# Approximate values from a learned model for possibly hypothetical materials

We ran ML-r2SCAN+rVV10 on GdTaO4(11-1) grown on K2Te(111) (remark: this method failed a lab check) and found that its work of separation is 0.42 J/m2.
We ran ML-r2SCAN+rVV10 on Ba2HfS4(110) grown on CaI2(0001) (remark: this method failed a lab check) and found that its work of separation is 0.18 J/m2.